Estimated by a model fitted to DFT

ML-estimated HSE06 gives N replacing a Ge atom next to a F interstitial in germanium a charge-conserving binding energy for N_Ge(-1) + F_i(-1) → N_Ge–F_i(-2) of 0.31 eV. ML-estimated HSE06 predicts that the 1NN complex of substitutional W on the Hf site with Mn at an interstitial site in monoclinic HfO2 in P21/c has a neutral binding energy of 0.54 eV.